crystal & space group & functional & remark & result \\
\hline
Mg(0001) on top of SrO-terminated SrTiO$_3$(001) & - & ML-r2SCAN+rVV10 & this method failed a lab check & reversible work per unit area to separate the interface into two free surfaces 0.73 J/m^2 \\
NaScTi$_2$O$_6$ & Pmn2$_1$, no. 31 & ML-r2SCAN+U & without LO-TO splitting & top zone-centre optical mode 820 1/cm \\